## hexagonal Ho2InPd2Rh (space group P6_3mc)
ML-r²SCAN results
interband ε2 (1.25 eV): 25.5

## orthorhombic MgGaPdSe (space group Fmm2)
ML-r²SCAN results
sunlight absorbed by an opaque piece: 54.1 %

## BaLaAgS3 (space group Cmcm)
ML-r2SCAN+rVV10 results
predicted gap slope with log volume: 1.03 eV

## Mn3AlC (space group Pm-3m)
ML-PBEsol results
Young's modulus: 292 GPa

## Y2CoPdAl4 (space group Amm2)
ML-r²SCAN results
states at Fermi level: 0.61 per eV per atom

## tetragonal CaCo2RhB (space group P4/nmm)
ML-r²SCAN results
elastic constant (C66): 61.8 GPa

## triclinic TmMn3In2CuO3 (space group P1)
ML-r2SCAN+U+rVV10 results
remark: 4f moments left out
magnetisation: 0.003 T

## orthorhombic ZnTi2O2(PO4)2 (space group Fdd2)
ML-r²SCAN results
elastic constant (C66): 57.3 GPa